Compound & Functional & Remark & Result \\
\hline
OsSb2 (110) [Pnnm]/InGaP2 (112) [P-4m2] [zincblende (110)] heterojunction & ML-r2SCAN+rVV10 with HSE06 band edges & - & valence band lineup (OsSb2 measured from InGaP2) -0.1 eV \\
GdScO3 (001) [Pnma]/LiBr (100) [Fm-3m] heterojunction & ML-r2SCAN+rVV10 with HSE06 band edges & 4f levels left out & valence band lineup (GdScO3 measured from LiBr) 0.3 eV \\